According to ML-HSE, a (01-12)-oriented F$_{9}$K$_{3}$Mn$_{2}$Zn surface (space group P-3m1) (from the bulk band edges) has an ionization potential of 6.0 eV. According to ML-r²SCAN, Fe$_{57}$Co$_{23}$B$_{20}$ glass (remark: a learned potential made the glass; the modulus is about 15% above a fully relaxed glass's) has a Young's modulus of 178 GPa.